{"formula": "Eu1 Ge1 Li2 S4", "sg": "I-42m, No. 121", "xc": "ML-r²SCAN shifted to the HSE06 gap", "refractive index at 589 nm (across c)": 2.32}
{"formula": "copper zinc selenide (CuZnSe2)", "sg": "Pna2_1, No. 33", "xc": "ML-HSE06", "predicted least direct gap with spin-orbit coupling [eV]": 0.58}